Predictions of a model fitted to DFT for real and hypothetical materials (not simulated directly)

* CoPIrS3O3 (space group P1): ML-HSE06 estimated E_g 1.92 eV